Surrogate-model predictions

indium gallium zinc oxide InGaZnO₄ in P2/m, pair made of a vacant In site and an interstitial Mn atom (Vac_In–Mnᵢ), modeled as an ordered alloy | ML-predicted hybrid DFT (HSE06) | association energy (energy released on pairing) for neutral defects: 7.19 eV
alpha-Al₂O₃ in R3̄c, pair made of a N dopant on an O site and a Sn dopant on an Al site (NO–SnAl) | ML-predicted hybrid DFT (HSE06) | association energy (energy released on pairing) for N_O′ + Sn_Al• → (N_O–Sn_Al)×: 1.25 eV